These calculated values have been blurred a little, so none is exact

approximate HSE06 gives Be on C's site next to Ge on C's site in diamond (C) a pair binding energy at total charge -1 of 0.74 eV.